Approximate values: calculated results with some random noise added.

The table lists the approximate HSE06 charge-state transition level (2+/+) referenced to the VBM for a Cu interstitial defect next to a Zr atom occupying a Hf lattice site in baddeleyite-type HfO2 as 2.61 eV.
For a H interstitial defect next to a B atom occupying a Si lattice site in low quartz (SiO2) (remark: B_Si–H_i(-2) is lower with its parts further apart; the host may rearrange around B_Si–H_i(-2)), the approximate PBE0 charge-state transition level (0/2−) referenced to the VBM is about 7.76 eV.
We consider a P atom occupying a Si lattice site next to a B atom occupying a Si lattice site in 3C-SiC (remark: at or just beyond a band edge in HSE06), for which the approximate HSE06 charge-state transition level (+/0) referenced to the VBM is -0.4 eV.
Question: For N on O's site next to N on O's site in MgO (Fm-3m), what is the charge-state transition level (3+/2+) referenced to the VBM in approximate PBE0? Answer: about 1.7 eV.
